# Surrogate-model predictions

We ran ML-PBEsol on the (102) surface of Ni2PbBi (Pmmn) and found that its surface energy is 0.9 J/m².

We ran an ML model of a learned potential on non-crystalline gallium-antimony-selenium (32 at.% Ga, 28 at.% Sb and 40 at.% Se) and found that its density is 5.1 g/cm³.